Surrogate-model predictions

* Ce(111) on ReB2(10−10) (rhenium diboride structure): surrogate r2SCAN+rVV10 (remark: this method has passed no lab check, and failed one on pairs that react) work of separation 4.17 J/m²
* hexagonal NbAu2(10-11)/tetragonal ZnGa2S4(100) interface: surrogate r2SCAN+rVV10 (remark: this method failed a lab check: work of separation) work of separation 1.33 J/m²
* hexagonal Hf(0001)/cubic LaZn(110) interface: surrogate r2SCAN+rVV10 work of separation 2.68 J/m²
* D019 Ti3Al(0001)/hexagonal Tb(0001) interface: surrogate r2SCAN+rVV10 work of separation 2.91 J/m²
* P4/nmm ThOTe(001) on P42/mnm MgF2(100): surrogate r2SCAN+rVV10 work of separation 0.2 J/m²
* cubic TaC(100)/hexagonal PbI2(0001) interface: surrogate r2SCAN+rVV10 (remark: this method failed a lab check: work of separation) work of separation 0.42 J/m²
* monoclinic Sr2Ru3O10(100)/orthorhombic YGe(001) interface: surrogate r2SCAN+rVV10 work of separation 2.97 J/m²
* MgCu2-type ZrW2(100)/orthorhombic ScSi(010) interface: surrogate r2SCAN+rVV10 work of separation 3.78 J/m²
* cubic Nb3Ge(110)/orthorhombic CaTi2O4(001) interface: surrogate r2SCAN+rVV10 work of separation 2.33 J/m²
* Pm-3n V3Si(110) on P4/mcc NbTe4(100): surrogate r2SCAN+rVV10 work of separation 2.89 J/m²
* P6/mmm AlB2(10-11) on Pmn21 Te2SO7(110): surrogate r2SCAN+rVV10 (remark: this method failed a lab check: work of separation) work of separation 1.12 J/m²
* orthorhombic Sr3Sn2O7(100)/tetragonal SrS2(112) interface: surrogate r2SCAN+rVV10 work of separation 0.76 J/m²
* hexagonal Nb3Se4(10-10)/cubic RuGe(110) interface: surrogate r2SCAN+rVV10 (remark: this method failed a lab check: work of separation) work of separation 1.58 J/m²
* cubic RhSi(111)/cubic TiW(111) [bcc (111)] interface: surrogate r2SCAN+rVV10 work of separation 5.14 J/m²
* cubic ZnS(110)/ilmenite-type CaSnO3(0001) interface: surrogate r2SCAN+rVV10 work of separation 0.43 J/m²
* I4/mmm In(001) on F-43m ZnTe(110): surrogate r2SCAN+rVV10 (remark: this method failed a lab check: work of separation) work of separation 0.48 J/m²
* Fm-3m ErAs(100) on Pca21 Bi2MoO6(110): surrogate r2SCAN+rVV10 (remark: this method failed a lab check: work of separation) work of separation 1.07 J/m²
* cubic LaMg(111)/face-centered cubic Pt(111) interface: surrogate r2SCAN+rVV10 work of separation 4.18 J/m²
* tetragonal YB4(110)/cubic FeCo(110) interface: surrogate r2SCAN+rVV10 work of separation 3.94 J/m²
* orthorhombic Ni3B(010)/cubic FeRh(110) interface: surrogate r2SCAN+rVV10 work of separation 4.68 J/m²
* Pnma PdGe(111) on Fm-3m ZrC(100): surrogate r2SCAN+rVV10 work of separation 2.04 J/m²
* P63/mmc Nb2GaC(0001) on Fd-3m ZrMo2(111): surrogate r2SCAN+rVV10 work of separation 5.92 J/m²
* SiC(100) (F-43m)/tetragonal GeO2(100) interface: surrogate r2SCAN+rVV10 work of separation 4.14 J/m²
* Pm-3m YZn(111) on P-3m1 MgBe2N2(0001): surrogate r2SCAN+rVV10 (remark: this method failed a lab check: work of separation) work of separation 1.22 J/m²
* film of Ce(001) on N-terminated Ta2N(11−21): surrogate r2SCAN+rVV10 (remark: this method has passed no lab check, and failed one on pairs that react) work of separation 2.88 J/m²
* hexagonal NbSe2(0001)/wurtzite CuI(10-10) interface: surrogate r2SCAN+rVV10 (remark: this method failed a lab check: work of separation) work of separation 0.19 J/m²
* Fm-3m SnTe(111) on I222 Ag2BaSnS4(010): surrogate r2SCAN+rVV10 work of separation 0.39 J/m²
* orthorhombic YSi(010)/orthorhombic Pd2B(101) interface: surrogate r2SCAN+rVV10 work of separation 2.9 J/m²
* R-3m TlBiS2(01-12) on R-3m KLaO2(0001): surrogate r2SCAN+rVV10 work of separation 0.27 J/m²
* rhombohedral PdCoO2(01-15)/monoclinic ZrTe3(001) interface: surrogate r2SCAN+rVV10 work of separation 1.3 J/m²
* TiO2(100) (P42/mnm)/orthorhombic CaBr2(100) interface: surrogate r2SCAN+rVV10 work of separation 0.57 J/m²
* rhombohedral RbYS2(10-14)/tetragonal InGaAs2(100) [zincblende (110)] interface: surrogate r2SCAN+rVV10 work of separation 0.53 J/m²